Machine-learning estimates, not calculations

bulk hexagonal BN, interstitial Cr atoms [+1] by ML-r2SCAN => hopping barrier for long-range diffusion 0.35 eV
ZnS, interstitially diffusing Pd in charge state 0, zinc-blende by ML-predicted HSE06 => energy barrier for diffusion (excluding formation) 0.64 eV
BAs, interstitial Ca in charge state +2, zinc-blende by ML-r2SCAN => rate-limiting migration barrier 2.02 eV
bulk 2H-WS2, interstitial Li atom carrying total charge +1 by ML-estimated r2SCAN => energy barrier for diffusion (excluding formation) 0.76 eV
polar orthorhombic hafnium oxide, interstitial vanadium diffusion, 3+ charge state by ML-r²SCAN => migration barrier 2.63 eV
SiGe, ordered as zinc blende (the real alloy is random), interstitial C atom with charge -2 by ML-r2SCAN => activation energy for migration 0.83 eV
AlAs (space group F-43m), I migration by the vacancy mechanism, zinc-blende, on As's site, paired with a vacancy of As, charge -1 by ML-r2SCAN => diffusion barrier 2.9 eV
ZnSe (space group F-43m), vacancy-mediated As diffusion, zinc-blende, on Se's site, paired with a vacancy of Se, charge 0 by ML-r2SCAN => long-range migration barrier 1.97 eV
InGaAs2 (space group P-4m2), vacancy-mediated fluorine diffusion, ordered zinc-blende, on As's site, paired with a vacancy of As, charge -1 by ML-predicted HSE06 => long-range migration barrier 2.38 eV
LiTaO3 (space group R3c), Co in interstitial configuration, q = 0, rhombohedral by ML-predicted r2SCAN => migration energy 0.79 eV
C, 0 state of As on interstitial sites, diamond-cubic by ML-estimated HSE06 => migration energy 4.33 eV
YOF (space group R-3m), Na_i^+1, rhombohedral by ML-r2SCAN => migration energy 1.95 eV
ZnTe, interstitial Sn atom [+2], zinc-blende by estimated r2SCAN => migration barrier 0.98 eV
ZrO2 (space group P21/c), migration of interstitial Ru, monoclinic, charge +3 by ML-predicted r2SCAN => rate-limiting migration barrier 3.21 eV
Ga2O3 (space group C2/m), Pd migration by the interstitial mechanism, β-phase, charge +1 by ML-estimated HSE06 => kinetic barrier to long-range diffusion 0.29 eV
TiO2 (space group I41/amd), chromium migration by the interstitial mechanism, anatase, charge +4 by estimated r2SCAN => kinetic barrier to long-range diffusion 1.26 eV
In2O3, Cr atom at an interstitial site, q = +4, bixbyite by surrogate r2SCAN => migration barrier 1.61 eV
SiC, +2 state of Ca_C + V_C complex, 3C by ML-predicted r2SCAN => migration enthalpy 5.44 eV
GaP (space group F-43m), I hopping via vacancies, zinc-blende, on P's site, paired with a vacancy of P, charge -1 by ML-r2SCAN => migration barrier 3.15 eV
YF3 (space group Pnma), mobile interstitial Ga in charge state +3, orthorhombic by ML-estimated r2SCAN => activation energy for migration 1.63 eV
SnO2 (space group P42/mnm), substitutional Y on the Sn sublattice diffusing with a Sn vacancy, q = -5, rutile by ML-r2SCAN => migration energy 2.76 eV
hafnon, HfSiO4, As on O moving with a neighbouring V_O with charge +1 by ML-r2SCAN => kinetic barrier to long-range diffusion 2.88 eV
WSe2, interstitially diffusing Ru in charge state 0, bulk 2H by ML-predicted HSE06 => migration energy 1.43 eV
cuprite Cu2O, mobile interstitial Cr in charge state +3 by estimated r2SCAN => long-range migration barrier 0.83 eV